# Properties predicted by machine learning for real and hypothetical materials (not simulated directly)

ML-HSE06 run on BaOs(PO4)2 (space group C2/m), Se on O's site (remark: further charges may be stable) finished: donor level (+1/0) above Ev = 0.6 eV
ML-DD-RSH-CAM run on orthorhombic YMo2N5 (yttrium molybdenum nitride) (space group Pnma, no. 62), Y antisite on the Mo site (remark: further charges may be stable) finished: donor level (+1/0) above Ev = 0.9 eV
ML-HSE06 run on orthorhombic Ba4BiSbTe (space group I2_12_12_1, no. 24), Se substituting for Sb (remark: further charges may be stable) finished: donor level (+1/0) above Ev = 1.4 eV
ML-r²SCAN+rVV10 with HSE06 band edges run on Hg3ZnS4 (space group P-43m), Ag on Zn's site (remark: further charges may be stable) finished: donor level (+1/0) above Ev = 0.2 eV
ML-HSE06 run on triclinic Cu2WO4 (copper tungsten oxide) (space group P-1, no. 2), Mg substituting for Cu (remark: further charges may be stable) finished: donor level (+1/0) above Ev = 1.6 eV
ML-r2SCAN run on rhombohedral aluminium oxide (space group R-3c, no. 167), vanadium substituting for Al (remark: further charges may be stable) finished: donor level (+1/0) above Ev = 2.9 eV
ML-HSE06 run on tetragonal Ag2CdSnS4 (silver cadmium tin sulfide) (space group I-42m, no. 121), In substituting for Cd (remark: further charges may be stable) finished: donor level (+1/0) above Ev = 1.3 eV
ML-HSE06 run on orthorhombic RbHfF5 (rubidium hafnium fluoride) (space group Cmce, no. 64), Ba substituting for Rb (remark: further charges may be stable) finished: donor level (+1/0) above Ev = 8.0 eV
ML-r²SCAN with HSE06 band edges run on Hf2N2S (space group Immm), Sc on Hf's site (remark: further charges may be stable) finished: donor level (+1/0) above Ev = 0.0 eV
ML-DD-RSH-CAM run on rhombohedral scandium orthoborate (space group R-3c, no. 167), Ca substituting for O (remark: further charges may be stable) finished: donor level (+1/0) above Ev = 5.9 eV
ML-HSE06 run on AlF3 (space group R-3c), Ti on Al's site (remark: further charges may be stable) finished: donor level (+1/0) above Ev = 5.1 eV
ML-HSE06 run on HoPdBi (space group F-43m), Sn on Bi's site (remark: further charges may be stable; 4f levels left out) finished: donor level (+1/0) above Ev = 0.0 eV